{"formula": "tantalum cobalt arsenide (TaCoAs)", "sg": "Pnma", "case": "(210) surface plane", "xc": "ML-BEEF-vdW, on RPBE's structures", "E_ads(H) from BEEF-vdW [eV]": -0.68}
{"formula": "AlP(110)/Ag₂ZnSnS₄(103) heterointerface", "xc": "ML-r2SCAN+rVV10 with HSE06 band edges", "E_v(AlP) - E_v(Ag₂ZnSnS₄) [eV]": -0.21}
{"formula": "AcPtZn3", "sg": "Imma", "xc": "ML-r2SCAN meta-GGA", "plasma frequency ω_p [eV]": 3.72}
{"formula": "manganese titanium oxide (Mn₂Ti₃O₈)", "sg": "Fm-3c", "case": "O vacancy", "xc": "ML-HSE06 hybrid DFT", "remark": "further charges may be stable", "ε(+1/0) − E_v [eV]": 2.74}
{"formula": "titanium platinum antimonide (TiPtSb)", "sg": "F-43m", "xc": "ML-r2SCAN meta-GGA", "resistivity ρ at 300 K [μΩ·cm]": 117}
{"formula": "R-3m Cs2O(0001) on R-3m KTbSe2(10-14)", "xc": "ML-r2SCAN+rVV10", "remark": "this method failed a lab check", "W_sep [J m-2]": 0.19}
{"formula": "GeO₅Sc₂", "sg": "Cmcm", "case": "germanium–scandium anti-site defect pair, charge: 0", "xc": "ML-r2SCAN meta-GGA", "energy required to interchange two atoms on nearby lattice sites [eV]": 0.99}
{"formula": "a-HfTaYON (27.6 at.% Hf, 6.4 at.% Ta, 3.8 at.% Y, 32.3 at.% O and 29.8 at.% N)", "xc": "ML-r2SCAN meta-GGA", "remark": "a learned potential made the glass", "static k value": 24.7}